Surrogate-model predictions

formula, case, functional, binding energy (positive if they attract) (Co_Si(-1) + P_C(+1) → Co_Si–P_C(0)) [eV]
4H-SiC, one Co atom in place of a host Si atom next to P substituting for C, ML-estimated HSE06, 1.04